Calculated results with some random noise added

{"compound": "diamond cubic Si", "space_group": "Fd-3m", "system": "V_Si–As_Si center", "method": "approximate DFT-HSE06", "binding energy Eb (energy released on pairing) for (As_Si-V_Si)⁰ from As_Si⁺ + V_Si⁻ [eV]": 1.12}
{"compound": "monoclinic HfO2", "space_group": "P21/c", "system": "Ba on Hf's site next to C on O's site", "method": "approximate DFT-HSE06", "remark": "Ba_Hf–C_O(-2) has rearranged away from the named sites; the host may rearrange around Ba_Hf–C_O(-2)", "binding energy Eb (energy released on pairing) for (Ba_Hf-C_O)²⁻ from Ba_Hf²⁻ + C_O⁰ [eV]": 2.39}